Estimates, from a fitted model

# ML-estimated thermal conductivity [W/(m K)]; ML-estimated bulk modulus B [GPa]; ML-estimated heat of formation [eV per atom]
BaNi2SnSe4 = 0.9 44.5 -0.8
AgCrS1.98Se0.02 = 0.56 69 -0.67
CuTe3Ge = 1.4 33.9 -0.14
Cmcm Cs4Cd7As7 = 1.1 27.3 -0.42
CsY0.26Lu0.74F4 = 1.4 40.6 -3.9
Hf5AgSb2 = 6.6 123 -0.54
SnHgGe2As4 = 1.7 59 -0.05
BeAl1.97Cr0.03O4 = 27 241 -3.4